Surrogate-model predictions for real and hypothetical materials (not first-principles results).

crystal  symmetry  method  electron-phonon resistivity at 300 K [μΩ-cm]
AlTiNS2  P-3m1, no. 164  ML-PBEsol  69
ScHf3Be4Ge4  Fmm2, no. 42  ML-r2SCAN  15.6
IrZnIn4  I4/mcm, no. 140  ML-r2SCAN  43.9
SCu4P3  P4/mmm, no. 123  ML-r2SCAN  24.4
NiSr8  I4/mmm, no. 139  ML-r2SCAN  25.4
Y3Ag2  R-3, no. 148  ML-r2SCAN  187
Cr2Ga4Pd9Au9  R-3m, no. 166  ML-r2SCAN  20.2
Co4Ni6Sn5Ge5  Pmn2_1, no. 31  ML-r2SCAN  19.6
Y6SnTe5  C2/m, no. 12  ML-r2SCAN  31.6
Eu6Fe9Ag4Bi3  P4/nmm, no. 129  ML-r2SCAN  61
AgTe2  Pa-3  ML-r2SCAN  73
CaYSn2  Pmc2_1, no. 26  ML-PBEsol  45.3
Ti3C  P6_3/mmc, no. 194  ML-PBEsol  50
Al4Ti2N  P-3m1, no. 164  ML-r2SCAN  28.2
Dy2Zr15Cr2C15  R32, no. 155  ML-r2SCAN  65
EuAuGe  Imm2, no. 44  ML-PBEsol  43.4
Sc2GeN3  Immm, no. 71  ML-PBEsol with spin–orbit coupling  30.0
AlPd7  I-4, no. 82  ML-PBEsol  17.0
ScAuZn  Cmcm, no. 63  ML-PBEsol  25.5
Bi10MnTe7  P3m1, no. 156  ML-r2SCAN  110
Dy2Ir2Pb  P4/mbm  ML-r2SCAN  48
Y2Fe12Co5  R-3m, no. 166  ML-r2SCAN  23.4
VAu2Al6  P-1  ML-r2SCAN  29.8
Ce2Ni2Te  R-3m, no. 166  ML-r2SCAN  91
La6Ce2In7Pd8  Pbcm, no. 57  ML-r2SCAN  145
Sr2Y8AlCo  P6_3/mmc, no. 194  ML-PBEsol with spin–orbit coupling  162
WMn3Ni12  P4/mmm, no. 123  ML-r2SCAN  23.6
Ti3V2Cr4Si10  Cmce, no. 64  ML-PBEsol  93
LaZrFe10  Pmmm, no. 47  ML-r2SCAN  29.4
CsAu2  P6_3/mmc, no. 194  ML-r2SCAN  41.3
Ti3Ta2Mo  P-1, no. 2  ML-r2SCAN  73
Mn12Al4Si7Ge  P4mm  ML-r2SCAN  44.7